crystal & space group & functional & valence-band spin-splitting energy [meV] \\
\hline
Na2C2O4 & Pbam & ML-r2SCAN + SOC & 0.00 \\
AgCa$_{2}$F$_{5}$ & No. 15 & ML-r2SCAN + SOC & 0.00 \\
Fr2LiSc3Cl12 & R-3m & ML-r2SCAN + SOC & 0.00 \\
C$_{15}$H$_{8}$Cl$_{4}$Ir$_{2}$O & No. 2 & ML-r2SCAN + SOC & 0.00 \\
Na2HfGeSe4 & P2/m & ML-r2SCAN + SOC & 0.00 \\
LaC$_{2}$IO$_{6}$ & No. 15 & ML-r2SCAN + SOC & 0.00 \\
chervetite (lead pyrovanadate) & - & ML-r2SCAN + SOC & 0.00 \\
cesium lanthanum sulfate & No. 14 & ML-r2SCAN + SOC & 0.00 \\
C$_{10}$H$_{12}$F$_{8}$ & No. 14 & ML-r2SCAN + SOC & 0.00 \\
Ag2GaSbTe4 & I-4 & ML-r2SCAN + SOC & 65.74 \\
SnSiH6 & Fm-3m & ML-r2SCAN + SOC & 0.00 \\
trigonal CsTa3O6(SO3)2 & P-3m1 & ML-r2SCAN + SOC & 0.00 \\
Bi$_{3}$AuO$_{6}$ & No. 2 & ML-r2SCAN + SOC & 0.00 \\
Si$_{7}$H$_{3}$F$_{3}$O$_{2}$ & No. 14 & ML-r2SCAN + SOC & 0.00 \\
Ni2GaAlS5 & P4/nmm & ML-r2SCAN + SOC & 0.00 \\
TlHg$_{3}$Cl$_{7}$ & No. 217 & ML-r2SCAN + SOC & 0.11 \\
stronalsite (Na$_{2}$SrAl$_{4}$Si$_{4}$O$_{16}$) & - & ML-r2SCAN + SOC & 0.02 \\
Re$_{11}$H$_{19}$N$_{3}$O$_{3}$ & No. 8 & ML-r2SCAN + SOC & 35.20 \\
α-potassium heptafluorotantalate & - & ML-r2SCAN + SOC & 0.00 \\
SnFeF$_{7}$ & No. 11 & ML-r2SCAN + SOC & 0.00 \\
C$_{24}$H$_{28}$O$_{2}$ & No. 2 & ML-r2SCAN + SOC & 0.00 \\
Tl2Ru2O5 & P-1 & ML-r2SCAN + SOC & 0.00 \\
Rb$_{8}$Zn$_{7}$NiS$_{8}$O$_{4}$ & No. 2 & ML-r2SCAN + SOC & 0.00 \\
As13H13ClP2OS & P-1 & ML-r2SCAN + SOC & 0.00 \\
Cs3KRbTlCl6 & Cm & ML-r2SCAN + SOC & 1.11 \\
ZrSnF$_{6}$ & No. 225 & ML-r2SCAN + SOC & 0.00 \\
Ca$_{3}$MgBr$_{8}$ & No. 21 & ML-r2SCAN + SOC & 0.11 \\
KAtF$_{2}$ & No. 166 & ML-r2SCAN + SOC & 0.00 \\
Ca$_{4}$Ti$_{4}$GeSn$_{3}$O$_{20}$ & No. 1 & ML-r2SCAN + SOC & 0.06 \\
CsRhO$_{2}$ & No. 5 & ML-r2SCAN + SOC & 10.53 \\
Lu$_{3}$NbO$_{7}$ & No. 65 & ML-r2SCAN + SOC & 0.00 \\
AgLa3SnS7 & P63 & ML-r2SCAN + SOC & 19.09 \\